Machine-learning estimates, not calculations

cubic ScAl₃(100)/cubic UO₃(100) interface; ML-r2SCAN+rVV10 (remark: this method failed a lab check: work of separation); interfacial work of separation 2.85 J/m2
hexagonal LaZn₅(112̄1)/tetragonal TiAl₃(101) interface; ML-r2SCAN+rVV10; interfacial work of separation 2.72 J/m2